Estimated by a model fitted to DFT

Fm-3m YSe(100) on Pm-3m MgAu(100); ML-r²SCAN+rVV10; interfacial work of separation 1.5 J m-2
HfSiS(001)/TaAs(001) interface; ML-r²SCAN+rVV10; interfacial work of separation 3.2 J m-2
Im-3m Na(111) on Fm-3m CeO2(111); ML-r²SCAN+rVV10 (remark: this method failed a lab check: work of separation); interfacial work of separation 1.2 J m-2
film of Ni(001) on Al-terminated Nb$_2$AlC(0001); ML-r²SCAN+rVV10 (remark: this method has passed no lab check, and failed one on pairs that react); interfacial work of separation 4.7 J m-2
Mo$_2$C(101)/BaTe$_2$(100) interface; ML-r²SCAN+rVV10 (remark: this method failed a lab check: work of separation); interfacial work of separation 2.1 J m-2
NiSb(10-10)/Ag(110) interface; ML-r²SCAN+rVV10; interfacial work of separation 1.7 J m-2
ScB$_{12}$(100)/WSi$_2$(001) interface; ML-r²SCAN+rVV10; interfacial work of separation 3.4 J m-2
Li(110)/Pt$_2$Si(101) interface; ML-r²SCAN+rVV10; interfacial work of separation 2.7 J m-2